We used a machine-learned model to estimate what the named method would give for every value below; these are not calculations or measurements. Some random noise has been added.

In this work, the pairing energy for neutral pair from neutral constituents (energy released on pairing) for the Naᵢ-Ptᵢ complex in zircon (ZrSiO₄) at the ML-estimated HSE level is 1.31 eV.
Result for a selenium–chromium defect pair (SeO–CrTi) in rutile titania (P42/mnm), ML-estimated HSE level, pairing energy for neutral pair from neutral constituents (positive if bound): 1.6 eV.
The entry for Sb(0001) bonded to Pd<sub>2</sub>Si(11-21) with 2.8 atoms of B per square nanometre in between (remark: not checked against measurements) records the ML-estimated r²SCAN relaxed interfacial work of separation as 0.83 J/m^2.
[ML-estimated r²SCAN] The bulk-to-interface transfer energy (dopant energy at the best interface site minus that in the semiconductor) for substitutional P on the Ge site placed at the Y<sub>3</sub>Si<sub>5</sub> (AlB2 type with ordered vacancies)-on-Ge(100) interface (remark: an idealized interface) is about -1.8 eV.
The ML-estimated HSE result for the complex binding energy (neutral defects, positive means attraction) of the (Co(Zn)–Cu(i)) defect complex in zinc blende ZnSe is 1.36 eV.
ML-estimated r²SCAN work of separation (relaxed, with the impurity staying on whichever surface gives the lower energy) for a film of CuAu(101) on WO<sub>3</sub>(001) with an amount of F equivalent to 0.81 ML at the interface (remark: not checked against measurements): about 0.1 J/m^2.
Within ML-estimated r²SCAN, the separation energy per unit area (after relaxation, impurity kept on the side that minimizes the energy) for a layer of Ta(110) on a substrate of ZrO2-ended BaZrO<sub>3</sub>(001) with an amount of F equivalent to 0.44 ML sandwiched between them (remark: not checked against measurements) comes to 1.19 J/m^2.
For an interstitial Ag atom at the ZrGe<sub>2</sub>/Si(100) interface (remark: an idealized interface), the ML-estimated r²SCAN interface segregation energy (lowest-energy interface site minus semiconductor bulk site) is -2.00 eV.
As for the CuAu(101)/TaB(111) interface with N at 12.9 atoms per nm² (remark: not checked against measurements), the relaxed separation work with ML-estimated r²SCAN comes out at 0.6 J/m^2.
In the ML-estimated r²SCAN description of the P_Si substitutional defect at the boundary between Si(110) and a film of NbGe<sub>2</sub> (remark: an idealized interface), the interfacial dopant segregation energy is -1.1 eV.
